Properties predicted by machine learning for known or invented materials (not simulated directly)

ML-HSE06 + SOC gives Si0.125Ge0.875/In0.0625Al0.75Ga0.1875As0.8125P0.1875 on Ge(110) (remark: this method failed a lab check) an E_v(Si₀.₁₂₅Ge₀.₈₇₅) - E_v(In₀.₀₆₂₅Al₀.₇₅Ga₀.₁₈₇₅As₀.₈₁₂₅P₀.₁₈₇₅) of 1.06 eV. ML-r2SCAN+rVV10 gives monolayer WSSe (Se side down) on Pd(100) an unrelaxed separation energy per unit area of 1.32 J/m2. ML-DFT-r2SCAN gives amorphous Co62B30Zr8 (remark: a learned potential made the glass; the modulus is about 15% above a fully relaxed glass's) an elastic modulus (E) of 197 GPa. ML-r2SCAN+rVV10 gives CsKSnSeS₂ [C2/m, #12] (temperature: 300 K) a k_L (no isotope scattering) of 0.51 W m-1 K-1. ML-DFT-r2SCAN predicts that the CeBSi₂ (202̄1) surface [P3̄m1, #164] has a work function φ of 3.71 eV. ML-DFT-r2SCAN predicts that the Pd₂Au (310) surface [Fd3̄m, #227] has a specific surface energy of 1.47 J/m2. ML-r2SCAN+rVV10 gives NdMo6Se8 [R-3] a ΔH_f of -0.87 eV per atom. ML-r2SCAN with HSE06 band edges predicts that O substituting for N in strontium nitride fluoride (Sr₂NF) [Fd3̄m, #227] (remark: further charges may be stable) has a charge-state transition level (1+/0) referenced to the VBM of 2.20 eV. ML-DFT-r2SCAN gives Li₂Zr₇Sc₄UN₁₆ [P2₁/c, #14] an estimated energy gap of 0.94 eV. an ML model of a dielectric-dependent hybrid + SOC gives the interface of CaSnO₃ with NaSbO₃ (substrate: LaScO₃(001)) (remark: this method failed a lab check) an E_c(NaSbO₃) - E_c(CaSnO₃) of -1.71 eV. ML-r2SCAN+rVV10 predicts that monolayer GaS on Mg(10-10) has an unrelaxed separation energy per unit area of 0.28 J/m2. ML-DFT-r2SCAN predicts that the Na₂PdTe₂ (110) surface [C2/m, #12] has a valence band maximum below the vacuum level of 4.15 eV.